| crystal | symmetry | functional | result |
|---|---|---|---|
| monoclinic K2Sr2NpO6 | C2/m | ML-HSE06 hybrid DFT | ε_∞ 3.01 |
| orthorhombic HgAs2O6 | Cmce | ML-r2SCAN meta-GGA | ε_∞ (r2SCAN) 4.26 |
| rhombohedral Ce(HCS2)3 | R3m | ML-HSE06 hybrid DFT | ε_∞ 4.02 |
| orthorhombic CdIn2TiN4 | P212121 | ML-r2SCAN meta-GGA | ε_∞ (r2SCAN) 7.24 |
| Y2MgF8 | P21/c | ML-r2SCAN meta-GGA | ε_∞ (r2SCAN) 2.25 |
| trigonal SrGe(PO4)2 | P-3 | ML-r2SCAN meta-GGA | ε_∞ (r2SCAN) 2.85 |
| TlCu2O2 | Imma | ML-r2SCAN and HSE06 | ε_∞ 6.55 |
| CaGa2O4 | P21 | ML-r2SCAN meta-GGA | ε_∞ 3.18 |